Within ML-r2SCAN, Ni2CoTa in I4/mmm is found to have a maximum ρλ over the transport axes of 18.2 ×10⁻¹⁶ Ω m².
Within ML-r2SCAN, IrSr2Ca2 in P4/mmm is found to have a maximum ρλ over the transport axes of 29.5 ×10⁻¹⁶ Ω m².